ML estimates for known or invented materials

With ML-r2SCAN+U, we obtain for VAs3P6O20 (C2/m) an elastic constant C12 of 15 GPa.
Calculations on ZrI2Ni4 (I4/mmm) with ML-r²SCAN yield an absorptive part of the interband relative permittivity at 2 eV of 17.5.
With ML-r2SCAN+U and HSE06, we obtain for ScKSrF6 (P-31c) an ε_ionic of 4.26.
With ML-r2SCAN+rVV10, we obtain for BPTeSe3 (P21/c) an E_CB2 − E_CB1 of 0.10 eV.
With ML-r²SCAN, we obtain for In2Pd7Ba3 (R-3m) an absorptive part of the interband relative permittivity at 5 eV of 5.47.
Calculations on ZrRaGe3O9 (P-6c2) with ML-r²SCAN yield a maximum longitudinal piezoelectric coefficient e33* of 0.05 C/m².
Calculations on F on S's site in PdS (P42/m) (in the growth that favours it most) with ML-r2SCAN with HSE06 band edges (remark: further charges may be stable) yield a defect formation energy ΔHD,q (q = -1, EF = EV) of 2.22 eV.
With ML-r²SCAN, we obtain for Ga3TaSr3Ge2O14 (P21/c) a transverse wave speed cT of 2.92 km s⁻¹.
With ML-r²SCAN, we obtain for Ti6MoSn (I4/mmm) a longitudinal wave velocity of 5.66 km s⁻¹.
Calculations on AlMg2BO4F2 (Pnma) with ML-HSE yield a predicted smallest direct gap including spin–orbit coupling (SOC) of 7.63 eV.
Calculations on Ti11Sr2O24 (P1) with ML-r²SCAN yield a maximum piezoelectric energy-harvesting figure of merit (FOM) of 2.53 GPa.
Calculations on Bi9Cu3Mg8Ca4 (Pmmm) with ML-r²SCAN yield an ωp,max of 2.64 eV.
With ML-r2SCAN+rVV10, we obtain for Sn2BiLiSe4 (P2/m) an average sound velocity of 2.28 km s⁻¹.
Calculations on Sb3F8 (P21/c) with ML-r2SCAN+rVV10 yield an elastic anisotropy (universal index) of 1.46.
With ML-r²SCAN, we obtain for Zn3NiLa3Ge2 (P-62m) a reflectance at 550 nm of 54.5 %.
With ML-r²SCAN, we obtain for Ga6Zn6Sc (Immm) a reflectance at 550 nm of 75.5 %.
With ML-r2SCAN+rVV10, we obtain for Sb2TeS2 (R3m) a phonon zero-point energy EZP of 23.4 meV per atom.
With ML-r2SCAN+rVV10, we obtain for MoSi-terminated Mo5Si3(110) covered by TiAl(101) (remark: this method failed a lab check) a wetting angle θ of 17 deg.
Calculations on a-Sn0.8Al0.13Ge0.07O1.94 with ML-r2SCAN with HSE06's shift (remark: a learned potential made the glass; this method failed a lab check) yield a refractive index at 633 nm of 2.023.
Calculations on Hf4GaSbP2 (P-6m2) with ML-r²SCAN yield a reflectance at 650 nm of 49.7 %.
With ML-r²SCAN, we obtain for Ru6Co6Mg (P6/mmm) an ωp,max of 4.24 eV.
Calculations on IrGe2 (Cmce) with ML-r²SCAN yield a specific heat capacity at constant volume cV (T = 298 K) of 0.209 J/g·K.
With ML-r²SCAN, we obtain for Bi5MnTi10 (I422) a Young modulus of 138 GPa.
With ML-r²SCAN, we obtain for α-La2S3 a phonon free energy Fph(600 K) of -151 meV per atom.
With ML-r²SCAN, we obtain for AlMg2NaS4 (I-4) a frequency of the highest phonon mode of 486 cm-1.
Calculations on MnV3As6O24 (P1) with ML-r2SCAN+U yield a logarithmic volume derivative of the magnetic moment of 0.11.
Calculations on Zn2AgNi (R-3m) with ML-r²SCAN yield a real part of the dielectric function at 633 nm of -5.8.
Calculations on LiHfUV2O9 (P21/c) with ML-r2SCAN with spin–orbit coupling yield a conduction-band spin-splitting constant α of 0.0000 eV Å.
Calculations on Sr2OPo (Cmcm) with ML-r2SCAN+rVV10 yield an elastic constant C33 of 81 GPa.
Calculations on Ru2Ir3Fe5Ti3O26 (Cm) with ML-r2SCAN+U yield a spin polarisation of the current of 18 %.
With ML-r²SCAN, we obtain for Al2Ba3Ge2 (Immm) an absorptive part of the interband relative permittivity at 0.75 eV of 7.2.
With ML-r2SCAN+rVV10, we obtain for Ni2Si(100) covered by Pt3Sn(111) a film–substrate separation of 1.71 angstrom.